Source of all values: a machine-learned model estimating the named method's output, not calculations or measurements. Some random noise has been added.

Estimated binding energy of the complex (neutral defects, > 0 is attractive) for Br on O's site next to interstitial H in hexagonal La2O3 (P-3m1) (surrogate HSE06): 0.26 eV.
For Mn on Hf's site next to P on O's site in HfSiO4 (I41/amd), we find the surrogate HSE06 pairing energy for neutral defects (energy cost of separating the pair) to be 3.8 eV.
The predicted pairing energy (neutral pair from neutral constituents, > 0 is attractive) for a nearest-neighbor Ag(Ge)–N(i) pair in zinc-blende Si0.5Ge0.5 (ordered alloy), using surrogate HSE06, is 1.2 eV.
If surrogate r²SCAN is used for substitutional Be on the Si site at the interface that Si(001) forms with Ag3Sn (remark: an idealized interface), the resulting segregation energy (dopant energy at the best interface site minus that inside the semiconductor) is about -1.4 eV.
Result for interstitial Al at the interface between NiSb and Si(001) (remark: an idealized interface), surrogate r²SCAN level, segregation energy: -3.0 eV.
For the Sc3In/Si(110) interface with a substitutional Sn atom (remark: an idealized interface), the segregation energy per atom (most stable interface position minus a position inside the semiconductor) expected from surrogate r²SCAN is -0.3 eV.
For the P_Si–Nb_Si center in 3C-SiC (F-43m, cubic), the E_b for neutral pair from neutral constituents (positive = bound) expected from surrogate HSE06 is about 1.0 eV.
The film-substrate work of separation (including relaxation, with the impurity remaining on the surface where it is more stable) that surrogate r²SCAN assigns to Ag(111) deposited over a sheet density of 1.1e15 Cr atoms per cm² on LaInO3(010) (remark: not checked against measurements) is 1.7 J/m2.
In surrogate HSE06, the neutral-interstitial binding energy associated with one Pt atom in an interstitial position trapped by the vacancy-dopant cluster Sb2V in Si-I is about 3.4 eV.
In the case of the Zn interstitial placed at the IrSn-on-Si(001) interface (remark: an idealized interface), the dopant segregation energy from surrogate r²SCAN is -1.8 eV.
